Machine-learning estimates

compound	space group	system	theory	remark	result
bilayer of VPSe3	-	-	ML-r2SCAN+rVV10	this method failed a lab check	work of separation W_sep 0.281 J m-2
GaCoZn2	P4/mmm	-	ML-r2SCAN	-	ω_p 4.64 eV
Cs6V2Ga4Ge3O20	Cmc2_1	-	ML-HSE06	-	predicted E_g 4.81 eV
a-Al2O3 covered by largely disordered Sr3Nb	-	-	ML-r2SCAN	a learned potential made the glass; this method failed a lab check	effective work function 3.16 eV
LaAs	F-43m	O on As's site	ML-HSE06	further charges may be stable	(0/+1) defect level above the top of the valence band 1.40 eV
Co2Lu2O7	I41/amd	-	ML-r2SCAN+U	-	average electron effective mass 0.97 m_e
Ba3Al10CO20	P-1	temp. 300 K	ML-r2SCAN	-	κ_lat without phonon-isotope scattering 3.9 W/(m K)
KCl(100) on a SrO(100) substrate	-	-	ML-r2SCAN+rVV10 with HSE06 band edges	-	valence-band edge of KCl above that of SrO -2.30 eV
YPd3 on InGaAs2(001)	-	-	ML-r2SCAN with HSE06 band edges	this method failed a lab check	electron Schottky barrier -0.12 eV
Y5Sn2Si2	Cmce	-	ML-r2SCAN	-	K_0 69 GPa
(0001) TlPb2InBr6 surface	R3	-	ML-r2SCAN+rVV10	-	E_surf 0.18 J m-2
(100) CsAlGeO4 surface	Imm2	from the bulk band edges	ML-HSE06	-	E_vac − E_VBM 7.98 eV